In0.5Al0.5As0.9375Sb0.0625/InSb heterojunction (substrate: GaSb(001))
functional: ML-HSE06 + spin-orbit coupling
remark: this method failed a lab check
valence band offset E_v(In0.5Al0.5As0.9375Sb0.0625) − E_v(InSb): -0.94 eV

CsBiSe2 (cesium bismuth selenide) (space group Fdd2, no. 43)
functional: ML-r2SCAN+rVV10
heat of formation: -0.86 eV per atom

K0.5Ag0.5Nb0.75Sb0.25O3/Ba0.5Sr0.5ZrO3 heterojunction (substrate: LaScO3(001))
functional: an ML model of a dielectric-dependent hybrid + spin-orbit coupling
remark: this method failed a lab check
conduction band offset E_c(Ba0.5Sr0.5ZrO3) − E_c(K0.5Ag0.5Nb0.75Sb0.25O3): 2.16 eV

Sr2CdIrO6 (space group P21/c), interstitial H
functional: ML-HSE
remark: further charges may be stable
ε(+/0) − E_v: 1.62 eV

melt-quenched amorphous Si0.25Sb0.36S0.39
functional: ML-HSE
remark: a learned potential made the glass
estimated band gap excluding tail states: 1.90 eV

Na2MgTe2 (sodium magnesium telluride) (space group Ibam, no. 72)
functional: ML-HSE
estimated energy band gap: 3.00 eV

Ge3 Si1 Te6 (space group R3, no. 146), for T = 300 K
functional: ML-r2SCAN+rVV10
isotope-pure lattice thermal conductivity (LTC): 0.63 W/(m·K)

Al0.625Ga0.375As/AlAs0.4375P0.5625 on GaAs(001)
functional: ML-HSE06 + spin-orbit coupling
remark: this method failed a lab check
conduction band offset E_c(AlAs0.4375P0.5625) − E_c(Al0.625Ga0.375As): -0.47 eV

F20 Se1 Sn6 Zr1 (space group P321, no. 150)
functional: ML-r²SCAN
effective hole mass: 3.8 m0

intermetallic MgRu4In4 (space group I4/mmm, no. 139), (301) surface plane
functional: an ML model of the study of adsorption in HSE06+D4 (starting from r2SCAN+rVV10's structures)
CO adsorption energy (HSE06+D4): -2.68 eV

LaNdMo3O12 (lanthanum neodymium molybdenum oxide) (space group C2/c, no. 15)
functional: ML-r²SCAN
B_0: 62 GPa

In0.75Ga0.25As0.4375P0.5625/Al0.5Ga0.5As0.5Sb0.5 heterojunction (substrate: InP(001))
functional: ML-HSE06 + spin-orbit coupling
remark: this method failed a lab check
conduction band offset E_c(Al0.5Ga0.5As0.5Sb0.5) − E_c(In0.75Ga0.25As0.4375P0.5625): 0.82 eV

O6 Si2 Sn1 (space group C2/c, no. 15), oxygen self-interstitial (O_i)
functional: ML-HSE
remark: further charges may be stable
ε(+/0) − E_v: 1.47 eV

CaBeF4 (calcium beryllium fluoride) (space group I41/amd, no. 141), (102) surface plane
functional: ML-r²SCAN
specific surface energy: 0.57 J m-2

intermetallic La2Mo (space group I4/mmm, no. 139), (001) surface plane
functional: ML-r²SCAN
r2SCAN-calculated chlorine adsorption energy ΔE_Cl: -3.02 eV

melt-quenched amorphous Zr0.45Nb0.35Ti0.2O2.175
functional: ML-r²SCAN
remark: a learned potential made the glass
zero-frequency dielectric constant: 24.4